Learned estimates of DFT results (not simulated directly):

Calculations on the Sr$_{2}$PdO$_{3}$(001)/Bi$_{2}$Te$_{2}$Se(0001) interface with ML-r2SCAN+rVV10 with HSE06 band edges yield a valence band step from Bi$_{2}$Te$_{2}$Se to Sr$_{2}$PdO$_{3}$ of 0.2 eV.
With ML-r2SCAN+rVV10 with HSE06 band edges, we obtain for the SrZnF$_{4}$(001)/Bi$_{2}$MoO$_{6}$(100) interface a valence band step from Bi$_{2}$MoO$_{6}$ to SrZnF$_{4}$ of -2.4 eV.
With ML-r2SCAN+rVV10 with HSE06 band edges, we obtain for Fd-3m Si(111) on Ia-3 Lu2O3(110) a valence band step from Lu$_{2}$O$_{3}$ to Si of 3.4 eV.
Calculations on the BaSiO$_{3}$(001)/Sb$_{2}$TeSe$_{2}$(0001) interface with ML-r2SCAN+rVV10 with HSE06 band edges yield a valence band step from Sb$_{2}$TeSe$_{2}$ to BaSiO$_{3}$ of -1.7 eV.
With ML-r2SCAN+rVV10 with HSE06 band edges, we obtain for the SmSI(0001)/Ba$_{3}$P$_{4}$(010) interface, coincidence cell 2 (remark: 4f levels left out) a valence band step from Ba$_{3}$P$_{4}$ to SmSI of -2.3 eV.
Calculations on the ZnGa$_{2}$O$_{4}$(111)/InN(10-10) interface with ML-r2SCAN+rVV10 with HSE06 band edges yield a valence band step from InN to ZnGa$_{2}$O$_{4}$ of -1.7 eV.
Calculations on the perovskite CaSnO$_{3}$(001)/ZnIn$_{2}$Se$_{4}$(100) interface with ML-r2SCAN+rVV10 with HSE06 band edges yield a valence band step from ZnIn$_{2}$Se$_{4}$ to CaSnO$_{3}$ of -2.0 eV.
With ML-r2SCAN+rVV10 with HSE06 band edges, we obtain for the ZrMo$_{2}$O$_{8}$(001)/Y$_{2}$MoO$_{6}$(010) interface a valence band step from Y$_{2}$MoO$_{6}$ to ZrMo$_{2}$O$_{8}$ of -0.8 eV.
With ML-r2SCAN+rVV10 with HSE06 band edges, we obtain for the Na$_{2}$Se(110)/BaF$_{2}$(111) interface a valence band step from BaF$_{2}$ to Na$_{2}$Se of 4.2 eV.
Calculations on Pna21 LiB3O5(210) on P63/mmc InSe(0001) with ML-r2SCAN+rVV10 with HSE06 band edges yield a valence band step from InSe to LiB$_{3}$O$_{5}$ of -3.5 eV.
With ML-r2SCAN+rVV10 with HSE06 band edges, we obtain for Pnma BiF3(010) on I4/mcm RbN3(101) a valence band step from RbN$_{3}$ to BiF$_{3}$ of -2.3 eV.
Calculations on the CaZn$_{2}$As$_{2}$(0001)/In$_{2}$Si$_{2}$O$_{7}$(010) interface with ML-r2SCAN+rVV10 with HSE06 band edges yield a valence band step from In$_{2}$Si$_{2}$O$_{7}$ to CaZn$_{2}$As$_{2}$ of 3.5 eV.
With ML-r2SCAN+rVV10 with HSE06 band edges, we obtain for the Bi$_{2}$Te$_{2}$Se(0001)/Ag$_{2}$CdSnTe$_{4}$(110) [I-42m] interface a valence band step from Ag$_{2}$CdSnTe$_{4}$ to Bi$_{2}$Te$_{2}$Se of -0.3 eV.
With ML-r2SCAN+rVV10 with HSE06 band edges, we obtain for the PdSe(110)/Ag$_{2}$GeS$_{3}$(110) interface, coincidence cell 3 a valence band step from Ag$_{2}$GeS$_{3}$ to PdSe of 0.0 eV.
With ML-r2SCAN+rVV10 with HSE06 band edges, we obtain for the Cu$_{3}$NbSe$_{4}$(110)/CeO$_{2}$(111) interface a valence band step from CeO$_{2}$ to Cu$_{3}$NbSe$_{4}$ of 2.1 eV.
With ML-r2SCAN+rVV10 with HSE06 band edges, we obtain for P-4m2 HgCdTe2(001) [zincblende (100)] on P-3m1 SrMg2Sb2(0001) a valence band step from SrMg$_{2}$Sb$_{2}$ to HgCdTe$_{2}$ of -0.5 eV.
With ML-r2SCAN+rVV10 with HSE06 band edges, we obtain for the rhombohedral CuAlO$_{2}$(01-12)/Rh$_{2}$S$_{3}$(100) interface a valence band step from Rh$_{2}$S$_{3}$ to CuAlO$_{2}$ of -0.8 eV.
Calculations on Fm-3m Li2O(111) on Fd-3m Si(111), fit 3 with ML-r2SCAN+rVV10 with HSE06 band edges yield a valence band step from Si to Li$_{2}$O of -2.2 eV.
With ML-r2SCAN+rVV10 with HSE06 band edges, we obtain for the MgF$_{2}$(101)/ZnO(0001)A interface a valence band step from ZnO to MgF$_{2}$ of -3.2 eV.
With ML-r2SCAN+rVV10 with HSE06 band edges, we obtain for the HgCdTe$_{2}$(001) [zincblende (100)]/ZnSe(110) interface a valence band step from ZnSe to HgCdTe$_{2}$ of 0.9 eV.
Calculations on the rhombohedral LaAlO$_{3}$(10-14)/ZnGeN$_{2}$(010) interface with ML-r2SCAN+rVV10 with HSE06 band edges yield a valence band step from ZnGeN$_{2}$ to LaAlO$_{3}$ of -1.7 eV.
With ML-r2SCAN+rVV10 with HSE06 band edges, we obtain for the ZnTe(110)/Bi$_{12}$GeO$_{20}$(110) interface a valence band step from Bi$_{12}$GeO$_{20}$ to ZnTe of 1.6 eV.
With ML-r2SCAN+rVV10 with HSE06 band edges, we obtain for the tetragonal BaTiO$_{3}$(210)/Ga$_{2}$AsP(100) [zincblende (110)] interface a valence band step from Ga$_{2}$AsP to BaTiO$_{3}$ of -3.0 eV.
Calculations on the LaSF(001)/FeAs$_{2}$(010) interface, coincidence cell 2 with ML-r2SCAN+rVV10 with HSE06 band edges yield a valence band step from FeAs$_{2}$ to LaSF of -1.5 eV.